Crystal  Space group  Method  Result
Bi16Sn24Cu20Ca5  R-3  ML-r²SCAN  bulk resistivity at room temperature 77 μΩ-cm
PdCs2O2(100) surface  Pmmn  ML-r2SCAN+rVV10  IP 1.64 eV